Formula	Space group	Case	Method	Remark	Result
monoclinic C19H17BrO2 (101) surface	P21	from the bulk band edges	ML-HSE06	-	ionization potential 6.08 eV
cubic Fe3 Lu2 O12 Y3	Ia-3d	-	ML-r2SCAN, quasi-harmonic to first order	-	mean linear thermal expansion at 300 K by r2SCAN 7.5 10⁻⁶/K
columbite-type CdV2O6	-	Cd monovacancy, in the growth environment that most promotes this defect	ML-r2SCAN with HSE06 band edges	further charges may be stable	formation energy with Fermi level in mid gap 2.22 eV
YAg on a ZnTe(110) substrate	-	-	ML-r2SCAN	-	interface energy -1.03 J/m²
TaVO5(100) with a triclinic HfZrO4(001) [baddeleyite (001)] overlayer	-	-	ML-r2SCAN+rVV10 with HSE06 band edges	-	valence offset (film less substrate) 0.50 eV
Sr3P2O8(01-12)/AlGaAs2(100) [zincblende (110)]	-	-	ML-r2SCAN+rVV10	this method failed a lab check	work of separation 0.94 J/m²
monoclinic Cu1 Hf2 K1 S4 Te2 (10-2) surface	P21	-	ML-r2SCAN	-	ionization potential 4.73 eV
Rb2Li2ZrSe4	C2/m	(11-1) surface	an ML model of the study of adsorption in HSE06+D4 (starting from r2SCAN+rVV10's structures)	-	adsorption energy of O by HSE06+D4 1.26 eV
Sc2IrAg	Fm-3m	-	ML-r2SCAN	-	bulk modulus 130 GPa
triclinic Al6 Ba3 Ge2 O16 (111) surface	P1	-	ML-r2SCAN	-	ionization potential 5.43 eV
Fr2BaTa2O7	R-3	-	ML-r2SCAN	-	hole mass 4.2 m_e
tetragonal La1 Nb1 O4 (001) surface	I41/amd	from the bulk band edges	ML-HSE06	-	ionization potential 8.32 eV
Cu3NbSe4(100) with a GdNbO4(110) overlayer	-	-	ML-r2SCAN+rVV10 with HSE06 band edges	4f levels left out	valence offset (film less substrate) -1.55 eV
tetragonal Ba1 Ge2 P2	P42mc	Sn-for-P substitution, in the growth environment that most promotes this defect	ML-r2SCAN with HSE06 band edges	further charges may be stable	formation energy with Fermi level in mid gap 1.70 eV
monoclinic Ce1 Cu1 O1 Te1	P21/m	-	ML-r2SCAN	-	hole mass 14.2 m_e
amorphous HfO2–crystalline RuTa interface, with 7 interfacial O atoms per nm²	-	-	ML-r2SCAN	a learned potential made the glass; this method failed a lab check	effective work function 4.47 eV